Machine-learning estimates for real and hypothetical materials.

P42/mbc PdSe(001) on Fm-3m Tl2PtCl6(111) by ML-r²SCAN+rVV10 with HSE06 band edges -> valence-band offset (PdSe minus Tl2PtCl6) 1.6 eV